Estimates for ideal, clean interfaces

surrogate r²SCAN+rVV10 predicts that R-3m KYS2(0001) on Pnnm Bi2O2S(021) has an ideal work of separation (W$_{sep}$) of 0.7 J m-2. surrogate r²SCAN+rVV10 gives zircon-type GdVO$_{4}$(100) on tetragonal CuGaS$_{2}$(101) an ideal work of separation (W$_{sep}$) of 0.5 J m-2. surrogate r²SCAN+rVV10 gives N-ended Ti$_{3}$AlN(111) (antiperovskite type) with a Tl(0001) overlayer (remark: this method has passed no lab check, and failed one on pairs that react) a separation work of 1.2 J m-2. surrogate r²SCAN+rVV10 gives cubic YPd$_{3}$(111) on tetragonal BaZrN$_{2}$(001) (remark: this method failed a lab check: work of separation) an ideal work of separation (W$_{sep}$) of 1.2 J m-2. surrogate r²SCAN+rVV10 gives tetragonal Mo$_{3}$B$_{2}$(100) on rhombohedral LiRhO$_{2}$(10-14) (remark: this method failed a lab check: work of separation) an ideal work of separation (W$_{sep}$) of 4 J m-2. surrogate r²SCAN+rVV10 predicts that orthorhombic CuTe(001) on orthorhombic ZrPtGe(001) has an ideal work of separation (W$_{sep}$) of 1.4 J m-2. surrogate r²SCAN+rVV10 predicts that hexagonal TaSi$_{2}$(10-11) on orthorhombic CaAg(010) has an ideal work of separation (W$_{sep}$) of 1.9 J m-2. surrogate r²SCAN+rVV10 gives hexagonal CuS(0001) on cubic Yb(110) an ideal work of separation (W$_{sep}$) of 2.6 J m-2. surrogate r²SCAN+rVV10 gives a film of Mg₂Sn(110) [Fm3̄m] on Tl₂PtCl₆(100) [Fm3̄m] an ideal work of separation (W$_{sep}$) of 0.8 J m-2. surrogate r²SCAN+rVV10 predicts that tetragonal AgTaF$_{6}$(001) on rhombohedral RbErS$_{2}$(0001) has an ideal work of separation (W$_{sep}$) of 0.6 J m-2. surrogate r²SCAN+rVV10 predicts that P63/mmc Tb(10-11) on Cmcm ZrSi2(021) has an ideal work of separation (W$_{sep}$) of 3 J m-2. surrogate r²SCAN+rVV10 predicts that orthorhombic Cr$_{3}$C$_{2}$(100) on double perovskite Ca$_{3}$WO$_{6}$(001) (remark: this method failed a lab check: work of separation) has an ideal work of separation (W$_{sep}$) of 2.1 J m-2. surrogate r²SCAN+rVV10 gives P4132 Nb3Al2C(110) on Pm-3m Pd3Sn(110) an ideal work of separation (W$_{sep}$) of 4.3 J m-2. surrogate r²SCAN+rVV10 gives α-Pt$_{2}$Si(112) on monoclinic Ga$_{4}$GeO$_{8}$(001) (remark: this method failed a lab check: work of separation) an ideal work of separation (W$_{sep}$) of 1.3 J m-2. surrogate r²SCAN+rVV10 gives rhombohedral Y$_{2}$C(0001) on delafossite PtCoO$_{2}$(01-12) an ideal work of separation (W$_{sep}$) of 4 J m-2. surrogate r²SCAN+rVV10 predicts that hexagonal V$_{2}$AlC(0001) on monoclinic SrAl$_{4}$O$_{7}$(110) (remark: this method failed a lab check: work of separation) has an ideal work of separation (W$_{sep}$) of 2.2 J m-2. surrogate r²SCAN+rVV10 predicts that Immm K2PtS2(001) on Pca21 HfO2(100) has an ideal work of separation (W$_{sep}$) of 0.4 J m-2. surrogate r²SCAN+rVV10 predicts that orthorhombic InGaN$_{2}$(100) [wurtzite (11-20)] on chalcopyrite MgGeAs$_{2}$(100) has an ideal work of separation (W$_{sep}$) of 1.8 J m-2. surrogate r²SCAN+rVV10 predicts that P6/mmm AlB2(0001) on Fd-3m Si(100) (remark: this method failed a lab check: work of separation) has an ideal work of separation (W$_{sep}$) of 2.3 J m-2. surrogate r²SCAN+rVV10 gives MgB$_{2}$(10−11) (aluminium diboride type) with a Co(0001) overlayer (remark: this method has passed no lab check, and failed one on pairs that react) a separation work of 4 J m-2. surrogate r²SCAN+rVV10 predicts that F-43m HfPdSn(110) on I-42d CuInS2(110) has an ideal work of separation (W$_{sep}$) of 1.7 J m-2. surrogate r²SCAN+rVV10 predicts that Fm-3m ThP(100) on I4/mmm WSi2(101) has an ideal work of separation (W$_{sep}$) of 2.2 J m-2. surrogate r²SCAN+rVV10 gives orthorhombic NbB(010) on hexagonal PrBr$_{3}$(11-20) (remark: this method failed a lab check: work of separation) an ideal work of separation (W$_{sep}$) of 0.9 J m-2. surrogate r²SCAN+rVV10 gives tetragonal CoPt(100) on hexagonal Cd(10-11) an ideal work of separation (W$_{sep}$) of 2.9 J m-2. surrogate r²SCAN+rVV10 predicts that a film of NbN(101̄0) [P6̄m2] on LiCoO₂(0001) [R3̄m] (remark: this method failed a lab check: work of separation) has an ideal work of separation (W$_{sep}$) of 1.1 J m-2. surrogate r²SCAN+rVV10 predicts that MAX-phase Ti$_{2}$AlN(0001) on marcasite-type CuSe$_{2}$(001) has an ideal work of separation (W$_{sep}$) of 4.2 J m-2. surrogate r²SCAN+rVV10 predicts that cubic YH$_{2}$(110) on tetragonal TiAl(101) has an ideal work of separation (W$_{sep}$) of 2.1 J m-2. surrogate r²SCAN+rVV10 predicts that hexagonal Ti(0001) on cubic Ca(111) has an ideal work of separation (W$_{sep}$) of 2.1 J m-2. surrogate r²SCAN+rVV10 predicts that cubic AuZn(100) on tetragonal Hf$_{5}$Te$_{4}$(110) has an ideal work of separation (W$_{sep}$) of 1.4 J m-2. surrogate r²SCAN+rVV10 gives cubic ZrB$_{12}$(111) on cubic LaZn(111) an ideal work of separation (W$_{sep}$) of 4.1 J m-2. surrogate r²SCAN+rVV10 predicts that rhombohedral RbSmSe$_{2}$(0001) on trigonal CaZn$_{2}$As$_{2}$(0001) has an ideal work of separation (W$_{sep}$) of 0.3 J m-2. surrogate r²SCAN+rVV10 predicts that kagome CoSn(10-10) on η′-Cu$_{6}$Sn$_{5}$(110) has an ideal work of separation (W$_{sep}$) of 2.8 J m-2.